Machine-learned estimates follow: all values approximate what the named method would give, and none is a calculation or measurement. Some random noise has been added.

In this work, the pairing energy (energy cost of separating the pair) for neutral pair from neutral constituents for a Fe interstitial defect paired with a N substitutional in Si-I at the ML-DFT-HSE06 level is 2.2 eV.
Modelling Nb on Ge's site next to W on Si's site in zinc-blende SiGe (F-43m, an ordered alloy) with ML-DFT-HSE06, one finds that the binding energy Eb for neutral pair from neutral constituents (positive = bound) is 2.11 eV.
The binding energy of the added interstitial obtained with ML-DFT-HSE06 for niobium at an interstitial site attached to a vacant site bordered by four Be in substitutional positions in Ge (remark: all defects neutral) is 2.31 eV.
If ML-DFT-HSE06 is used for the vacancy-centred Te2InV cluster in diamond cubic Si (Fd-3m), the resulting full dissociation energy (cost of separating the cluster into a vacancy and individual dopants, all neutral) is 7.5 eV.
In the case of zinc at an interstitial site attached to a complex of one vacancy and three Ga on adjoining lattice sites in diamond cubic silicon (Fd-3m, No. 227) (remark: all defects neutral), the binding energy of the added interstitial from ML-DFT-HSE06 is 3.09 eV.
Within the ML-DFT-HSE06 approximation, the Eb (positive if bound) for neutral defects for a nearest-neighbor Cl_i–N_i pair in germanium takes the value about 1.2 eV.
Evaluating the total binding energy for the vacancy-dopant cluster Be3GeV in diamond cubic silicon (remark: all defects neutral) with ML-DFT-HSE06 gives about 5.2 eV.
[ML-DFT-HSE06] The trapping energy (energy released when the neutral cluster binds one more neutral interstitial) for the defect in diamond cubic Si (Fd-3m) made by adding the sulfur interstitial to a complex of one vacancy and four P on adjoining lattice sites is about 1.2 eV.
Going by ML-DFT-HSE06, the binding energy (neutral pair from neutral constituents, energy cost of separating the pair) for a B–Cd defect pair (B$_{i}$–Cd$_{Si}$) in diamond cubic Si should be 2.8 eV.
Modelling a Ruᵢ-Al_Si pair in Si with ML-DFT-HSE06, one finds that the pair binding energy (positive = bound) for neutral pair from neutral constituents is about 1.73 eV.
For the dopant-decorated vacancy Se3V in Ge after capturing a single iron interstitial, ML-DFT-HSE06 gives the sequential binding energy (energy with which the preformed neutral cluster holds one further neutral interstitial) as 2.0 eV.
ML-DFT-HSE06 predicts the total binding energy for a vacancy whose nearest neighbours include two As and two Ga in elemental silicon (Si) (remark: all defects neutral) to be about 6.3 eV.
When a Pt–Sr defect pair (Pt_Ge–Sr_Si) in zinc-blende Si0.5Ge0.5 (compositionally ordered alloy) is treated with ML-DFT-HSE06, the binding energy (neutral defects, energy cost of separating the pair) is 1.8 eV.
Question: For Sr replacing Ge neighboring Al replacing Si (Sr_Ge–Al_Si) in zinc-blende Si₀.₅Ge₀.₅ (F4̄3m, ordered alloy), what is the binding energy (positive if they attract) (between neutral defects) in ML-DFT-HSE06? Answer: 0.53 eV.
